Estimates, from a fitted model

Table. ML-estimated energy gap [eV].
BaSb₂V₂O₁₁: 2.4
Zn₀.₈₄Hg₀.₁₆Te: 1.5
tetragonal BiCuOS₀.₁Se₀.₉ (P4/nmm, tetragonal): 0.8
monoclinic Ca₂ZnReO₆ (P2₁/c, monoclinic): 1.0
BaCa₄Al₂O₈: 6.0
HoTlS₂: 2.0
In₅GeSb₃Te: 0.26
ZnBiSe₃: 1.1